# Output of a DFT surrogate (not calculations)

CaSnO3/PbZrO3 on SrHfO3(001) by an ML model of a dielectric-dependent hybrid+SOC (remark: this method failed a lab check) -> conduction band lineup (PbZrO3 measured from CaSnO3) 0.49 eV
junction between SrSnO3 and LaAl0.5Sc0.5O3 on a (001) LaScO3 substrate by an ML model of a dielectric-dependent hybrid+SOC (remark: this method failed a lab check) -> conduction band lineup (LaAl0.5Sc0.5O3 measured from SrSnO3) 2.55 eV